# Neural-network predictions for possibly hypothetical materials (not simulated directly)

We ran ML-DFT-r2SCAN on TiCrSe$_{4}$ in P$\bar{6}$m2 and found that its cohesive energy (E$_{coh}$) is 4.02 eV atom⁻¹.
We ran ML-r2SCAN+rVV10 on VAg$_{3}$S$_{4}$ in P$\bar{4}$3m and found that its cohesive energy (E$_{coh}$) is 3.80 eV atom⁻¹.
We ran ML-DFT-r2SCAN on Zn$_{3}$AgSc$_{2}$ in Pmm2 and found that its cohesive energy (E$_{coh}$) is 2.90 eV atom⁻¹.
When ZnNiRh$_{2}$ in P4/mmm is calculated with ML-DFT-r2SCAN, the cohesive energy (E$_{coh}$) is 4.43 eV atom⁻¹.
When Ag$_{2}$VThI$_{7}$ in Fmmm is calculated with ML-r2SCAN+rVV10, the cohesive energy (E$_{coh}$) is 3.33 eV atom⁻¹.
We ran ML-r2SCAN+rVV10 on Ca4U2Tl4Se3S9 in I-4m2 and found that its cohesive energy (E$_{coh}$) is 4.48 eV atom⁻¹.
When FeV$_{4}$Y$_{2}$LaO$_{16}$ in P222$_{1}$ is calculated with ML-DFT-r2SCAN, the cohesive energy (E$_{coh}$) is 6.39 eV atom⁻¹.
We ran ML-r2SCAN+rVV10 on BaGe6Pd4Pt2Cl2 in Pnma and found that its cohesive energy (E$_{coh}$) is 4.68 eV atom⁻¹.
When ordered Mg$_{5.5}$Zn$_{0.5}$BaO$_{10}$H$_{7}$F$_{4}$ in P1 is calculated with ML-r2SCAN+rVV10, the cohesive energy (E$_{coh}$) is 4.52 eV atom⁻¹.
We ran ML-r2SCAN+rVV10 on Rh$_{6}$CsTe$_{2}$ in I4/mmm and found that its cohesive energy (E$_{coh}$) is 4.64 eV atom⁻¹.
We ran ML-r2SCAN+rVV10 on Al$_{3}$CoFe$_{4}$ in P4/mmm and found that its cohesive energy (E$_{coh}$) is 4.73 eV atom⁻¹.
We ran ML-DFT-r2SCAN on Ag$_{7}$Ni$_{6}$Ge$_{2}$S$_{15}$ in P$\bar{1}$ and found that its cohesive energy (E$_{coh}$) is 3.64 eV atom⁻¹.
We ran ML-DFT-r2SCAN on In$_{6}$Hf in P4/nbm and found that its cohesive energy (E$_{coh}$) is 3.01 eV atom⁻¹.
When silver orthosilicate (Ag$_{4}$SiO$_{4}$) in Cm is calculated with ML-DFT-r2SCAN, the cohesive energy (E$_{coh}$) is 4.16 eV atom⁻¹.
When Zn$_{4}$Rh$_{6}$Sr in P$\bar{6}$m2 is calculated with ML-DFT-r2SCAN, the cohesive energy (E$_{coh}$) is 3.96 eV atom⁻¹.
When TiV$_{3}$F$_{9}$ in Cc is calculated with ML-DFT-r2SCAN, the cohesive energy (E$_{coh}$) is 5.21 eV atom⁻¹.
We ran ML-DFT-r2SCAN on ZrB in Pnma and found that its cohesive energy (E$_{coh}$) is 6.71 eV atom⁻¹.
We ran ML-DFT-r2SCAN on CoTi2WN5 in P3m1 and found that its cohesive energy (E$_{coh}$) is 6.05 eV atom⁻¹.
We ran ML-DFT-r2SCAN on Be3Zn3Ga2N6 in P-1 and found that its cohesive energy (E$_{coh}$) is 4.14 eV atom⁻¹.
We ran ML-DFT-r2SCAN on Zn$_{3}$Ti$_{3}$C in Fd$\bar{3}$m and found that its cohesive energy (E$_{coh}$) is 4.28 eV atom⁻¹.
When In$_{3}$Pt$_{2}$NiMg$_{3}$ in Fmm2 is calculated with ML-DFT-r2SCAN, the cohesive energy (E$_{coh}$) is 3.63 eV atom⁻¹.
We ran ML-r2SCAN+rVV10 on AgDySeS in R3m and found that its cohesive energy (E$_{coh}$) is 4.87 eV atom⁻¹.
When C$_{14}$H$_{17}$NO in P$\bar{1}$ is calculated with ML-r2SCAN+rVV10, the cohesive energy (E$_{coh}$) is 4.84 eV atom⁻¹.
When Li2Cr2O7 in C2/c is calculated with ML-DFT-r2SCAN, the cohesive energy (E$_{coh}$) is 4.76 eV atom⁻¹.